* orthorhombic NbThN3 (Pnma, #62), (100) face: ML-r²SCAN ionization potential 5.01 eV
* La2Th2O7 (I41/a), (100) surface: ML-r²SCAN+U ionization potential 4.91 eV
* orthorhombic K3HF2 (Immm, #71), (011) face: ML-r²SCAN ionization potential 3.87 eV
* monoclinic Ga2HgCl8 (C2/m, #12), (011) face: ML-r²SCAN+rVV10 ionization potential 8.25 eV
* monoclinic ordered Cd0.5Zn0.5Te0.5Se0.5 (Cc, #9), (010) face: ML-r²SCAN+rVV10 ionization potential 5.69 eV
* rhombohedral CNi2Mo2O8 (R-3, #148), (0001) face: ML-r²SCAN+U ionization potential 7.46 eV
* tetragonal Ga2BeC2 (I-42d, #122), (110) face: ML-PBEsol ionization potential 4.76 eV
* triclinic Ba3P2Se4O4 (P-1, #2), (12-1) face: ML-r²SCAN ionization potential 5.01 eV
* monoclinic SiO2 (C2/m, #12), (20-1) face: ML-r²SCAN ionization potential 8.37 eV
* monoclinic Lu2Ge2O7 (C2/m, #12), (100) face: ML-r²SCAN ionization potential 7.43 eV
* CuAl3Sb2S2 (P-4m2), (001) surface: ML-r²SCAN ionization potential 5.41 eV
* monoclinic AcAg2BiSe4 (P21/m, #11), (001) face: ML-r²SCAN+D4 ionization potential 5.35 eV
* CuCrGeS4 (Imma), (130) surface: ML-r²SCAN ionization potential 5.54 eV
* orthorhombic ordered Ba0.25Sr0.75B2S4 (P222, #16), (011) face: ML-r²SCAN ionization potential 5.55 eV
* monoclinic Mo3As2O8 (P21/c, #14), (011) face: ML-r²SCAN+U ionization potential 5.35 eV
* KReO4 (I41/amd), (112) surface: ML-r²SCAN ionization potential 8.03 eV